ML estimates for possibly hypothetical materials

compound, method, remark, Young's modulus [GPa]
amorphous Al41Hf40Ta19 oxide, ML-r2SCAN+rVV10, a learned potential made the glass, 140
a-Ge₀.₄₈Ta₀.₃₆W₀.₁₆O₂.₃₄, ML-r2SCAN+rVV10, a learned potential made the glass, 58
non-crystalline Y17.7Si15.5La3.7O63.1, ML-r2SCAN+rVV10, a learned potential made the glass, 94
non-crystalline SiTeSe (atomic ratio Si:Te:Se = 23:4:73), ML-r2SCAN+rVV10, a learned potential made the glass, 11.7
non-crystalline PN (atomic ratio P:N = 44:56), ML-r2SCAN, a learned potential made the glass; the modulus is about 15% above a fully relaxed glass's, 144
amorphous Mo49La42Hf5Y4 oxynitride with 22% N, ML-r2SCAN+rVV10, a learned potential made the glass, 81
non-crystalline AgTeSe (atomic ratio Ag:Te:Se = 6:48:46), ML-r2SCAN+rVV10, a learned potential made the glass, 19.9
a-CuNaSi (atomic ratio Cu:Na:Si = 77:18:5), ML-r2SCAN, a learned potential made the glass; the modulus is about 15% above a fully relaxed glass's, 58
non-crystalline GeSiAsTe (atomic ratio Ge:Si:As:Te = 27:20:13:40), ML-r2SCAN+rVV10, a learned potential made the glass, 30.3
non-crystalline Al19Te12.8Zr4.7O63.5, ML-r2SCAN+rVV10, a learned potential made the glass, 90
"non-crystalline Si–Al–Ta–O–N (15.7 at.% Si, 15.4 at.% Al, 5.5 at.% Ta, 53.9 at.% O and 9.5 at.% N)", ML-r2SCAN+rVV10, a learned potential made the glass, 115
"a-TaC (atomic ratio Ta:C = 86:14, 2.163 g/cm3)", ML-r2SCAN+rVV10, a learned potential made the glass, 175
"non-crystalline Hf–Zr–O–N (30.5 at.% Hf, 6.2 at.% Zr, 43 at.% O and 20.3 at.% N)", ML-r2SCAN+rVV10, a learned potential made the glass, 161
non-crystalline SbTeS (atomic ratio Sb:Te:S = 3:93:4), ML-r2SCAN+rVV10, a learned potential made the glass, 19.1
non-crystalline GeSiSeS (atomic ratio Ge:Si:Se:S = 21:5:45:29), ML-r2SCAN+rVV10, a learned potential made the glass, 12.6
"non-crystalline Te–Y–O–N (20 at.% Te, 20 at.% Y, 39.6 at.% O and 20.4 at.% N)", ML-r2SCAN+rVV10, a learned potential made the glass, 70
amorphous Al80Si13Y4Hf3 oxide, ML-r2SCAN+rVV10, a learned potential made the glass, 143
non-crystalline B20.7Si14.3Ca2.6O62.3, ML-r2SCAN+rVV10, a learned potential made the glass, 40.9
non-crystalline InGeS (atomic ratio In:Ge:S = 10:61:29), ML-r2SCAN+rVV10, a learned potential made the glass, 62
amorphous Ge18Sb23S44Ti15, ML-r2SCAN+rVV10, a learned potential made the glass, 34.5
"non-crystalline InCOH (atomic ratio In:C:O:H = 28:56:5:11, 2.405 g/cm3)", ML-r2SCAN+rVV10, a learned potential made the glass, 153
amorphous Ge25Zn13Se62, ML-r2SCAN+rVV10, a learned potential made the glass, 21.6
non-crystalline Sn15.6Al12.9Ba10.5O61, ML-r2SCAN+rVV10, a learned potential made the glass, 83
amorphous W66B18Hf16, ML-r2SCAN, a learned potential made the glass; the modulus is about 15% above a fully relaxed glass's, 218
amorphous Ge56Sb19Se25, ML-r2SCAN+rVV10, a learned potential made the glass, 45.8
"non-crystalline Hf–Si–La–O–N (21.1 at.% Hf, 11.5 at.% Si, 4.4 at.% La, 45.4 at.% O and 17.6 at.% N)", ML-r2SCAN+rVV10, a learned potential made the glass, 128
a-FeCaB (atomic ratio Fe:Ca:B = 73:12:15), ML-r2SCAN, a learned potential made the glass; the modulus is about 15% above a fully relaxed glass's, 103
"non-crystalline Al–Hf–O–N (38.2 at.% Al, 5.2 at.% Hf, 34.5 at.% O and 22.1 at.% N)", ML-r2SCAN+rVV10, a learned potential made the glass, 185
non-crystalline Si17.5In13.9Ga5.1O63.5, ML-r2SCAN+rVV10, a learned potential made the glass, 83
non-crystalline Hf18.2Nb8.3Si5.4O68.1, ML-r2SCAN+rVV10, a learned potential made the glass, 108
non-crystalline Al18.3Ga14.3Si4Zn3.2O60.2, ML-r2SCAN+rVV10, a learned potential made the glass, 121
amorphous Ge69Zr19Co9Bi3 oxide, ML-r2SCAN+rVV10, a learned potential made the glass, 61